Compound; Space group; Functional; Remark; Result
interface of InAsSb (Sb fraction 0.125) with InGaSb (In fraction 0.1875) (substrate: AlSb(001)); -; ML-HSE06 + spin-orbit coupling; this method failed a lab check; Ec(second layer) - Ec(first layer) 0.75 eV
Ba3Sc8Ge5Os3Pd4; P4/nmm, #129; ML-r2SCAN; -; Drude plasma energy ħΩ_p 2.31 eV
ScHf2Co3; P4/mmm, #123; ML-r2SCAN; -; modulus of rigidity (G) 81 GPa
(013)-oriented Nb2Bi3 surface; Pnma, #62; ML-r2SCAN; -; γ_surf 0.62 J/m²
Pt(001) bonded to LiGaO2(010); -; ML-r2SCAN+rVV10 with HSE06 band edges; -; electron injection barrier 2.14 eV
Rb3TcO3; Cmcm, #63; ML-r2SCAN; -; electron band mass 12.4 m_e
TaMgS2; P4/mmm; ML-r2SCAN; -; modulus of rigidity (G) 67 GPa
RhIr2Cu; C2/m, #12; ML-r2SCAN, quasi-harmonic to first order; -; r²SCAN orientation-averaged coefficient of linear thermal expansion at 300 K 8.3 ×10⁻⁶ K⁻¹
Ba4SrAu2O8; P-1; ML-r2SCAN; -; clamped-ion dielectric permittivity ε(∞) 4.54
(0001)-oriented V2MgGe2 surface; P3m1, #156; ML-r2SCAN; -; electron work function 3.45 eV
a-In19As32Te49 (at.%); -; ML-r2SCAN+rVV10; a learned potential made the glass; modulus of elasticity in tension 23.8 GPa
monolayer TiS3 on graphite; -; ML-r2SCAN+rVV10 with HSE06 band edges; this method failed a lab check; electron injection barrier 0.30 eV
C9H3BiCl4F2N2; P-1, #2; ML-r2SCAN+rVV10; -; electron band mass 4.3 m_e
film of Fm-3m RbBr(100) on R-3m AgScO2(01-12); -; ML-r2SCAN+rVV10 with HSE06 band edges; -; Ev(film) - Ev(substrate) -1.29 eV
CdAgB; P-3m1, #164; ML-r2SCAN; -; modulus of rigidity (G) 41.1 GPa
Ca3Ti7Zn3Ge4; Pmm2, #25; ML-HSE06; -; estimated band gap 0.00 eV